Machine-learning estimates, not calculations

| Compound | Symmetry | System | Theory | Remark | Result |
|---|---|---|---|---|---|
| zincblende ZnSe | - | Fe_Zn-F_Se | estimated HSE06 | shallow levels aren't counted | (-/+) thermodynamic transition level above the valence band edge 2.21 eV |
| HfO₂ | No. 29 | Sn_Hf-B_Hf | surrogate HSE06 | - | pair binding energy (B_Hf⁺ + Sn_Hf⁰ ⇌ (B_Hf-Sn_Hf)⁺, energy released on pairing) 0.44 eV |
| wurtzite GaN | No. 186 | Sc_Ga-K_Ga | ML-estimated HSE06 | shallow levels aren't counted | acceptor ionization energy (-/0) 1.14 eV |
| beta-Si₃N₄ | - | Zn_Si-C_N | surrogate HSE06 | shallow levels aren't counted | (-/0) thermodynamic transition level below the conduction band edge 4.52 eV |
| 4H-SiC | No. 186 | Ti_Si-Te_C | ML-estimated HSE06 | - | pair binding energy (neutral defects, energy released on pairing) 1.15 eV |
| diamond-cubic Si | No. 227 | Asᵢ migration, neutral | ML-estimated HSE06 | - | migration barrier 0.33 eV |
| hexagonal BN | No. 194 | Auᵢ migration, neutral | ML-HSE06 | - | migration barrier 0.25 eV |
| InGaZnO4 | P2/m | Cd on Zn's site next to interstitial Li, an ordered alloy | estimated HSE06 | - | pair binding energy (Cd_Zn⁰ + Liᵢ⁺ ⇌ (Cd_Zn-Liᵢ)⁺, energy released on pairing) 0.08 eV |
| α-Al₂O₃ | No. 167 | B_Al-As_O | ML-HSE06 | shallow levels aren't counted | (0/+) thermodynamic transition level above the valence band edge 2.89 eV |
| MgO | Fm-3m | Te on O's site next to Zr on Mg's site | surrogate HSE06 | - | pair binding energy (Te_O⁰ + Zr_Mg⁰ + e⁻ ⇌ (Te_O-Zr_Mg)⁻, energy released on pairing) 0.61 eV |
| hexagonal La₂O₃ | No. 164 | N_O-C_O | ML-predicted HSE06 | - | pair binding energy (C_O⁶⁺ + N_O⁺ ⇌ (C_O-N_O)⁷⁺, energy released on pairing) 0.48 eV |
| InGaAs2 | P-4m2 | Pd migration by the interstitial mechanism, ordered zinc-blende, charge +2 | ML-HSE06 | - | migration barrier 0.54 eV |